Compound & Space group & System & Method & Work function [eV] \\
\hline
Ba5CaMg3 & P63/mcm & (0001) surface & ML-r²SCAN & 2.45 \\
tetragonal Cs$_{4}$NbO$_{4}$ & No. 82 & (123)-oriented surface & ML-r²SCAN & 1.86 \\
Al3Si4Ge2Se18 & Pmmm & (102) surface & ML-r²SCAN & 5.75 \\
TaW2 & Fd-3m & (100) surface & ML-r²SCAN & 4.15 \\
orthorhombic ScRhN & No. 62 & (101)-oriented surface & ML-r²SCAN & 3.26 \\
Mg3Cu8 & P-1 & (012) surface & ML-r²SCAN & 4.12 \\
TaCo6Zn & Fm-3m & (110) surface & ML-r²SCAN & 4.42 \\
orthorhombic YNC & No. 63 & (021)-oriented surface & ML-vdW-DF3-opt2 & 3.35 \\